Machine-learning estimates, not calculations

a body-centered cubic W(110)/Mo3B2(110) junction was studied in surrogate r²SCAN+rVV10, where its work of separation W_sep equals 6.8 J/m2.
Within surrogate r²SCAN+rVV10, a PdSb2(100)/As(0001) junction is found to have a work of separation W_sep of 0.4 J/m2.
Sb(0001) on ZnO(11−20) (wurtzite structure) was studied in surrogate r²SCAN+rVV10 (remark: this method failed a lab check: a work of adhesion's change between two substrates), where its work of separation W_sep equals 0.5 J/m2.
a PtCoO2(0001)/GaP(110) junction was studied in surrogate r²SCAN+rVV10 (remark: this method failed a lab check: work of separation), where its work of separation W_sep equals 3.8 J/m2.